Estimated by a model fitted to DFT

the hexagonal Tm(10$\bar{1}$1)/rhombohedral KNdS$_{2}$(0001) interface was studied in estimated r2SCAN+rVV10 (remark: this method failed a lab check: work of separation), where its work of separation equals 0.4 J/m². Within estimated r2SCAN+rVV10, the orthorhombic Ag$_{2}$GeO$_{3}$(001)/cubic perovskite KMgH$_{3}$(110) interface is found to have a work of separation of 1.76 J/m². the face-centered cubic Au(100)/orthorhombic PtGeSe(100) interface was studied in estimated r2SCAN+rVV10 (remark: this method failed a lab check: work of separation), where its work of separation equals 1.71 J/m². the bct In(001)/rhombohedral Bi$_{2}$GeTe$_{4}$(0001) interface was studied in estimated r2SCAN+rVV10 (remark: this method failed a lab check: work of separation), where its work of separation equals 0.41 J/m².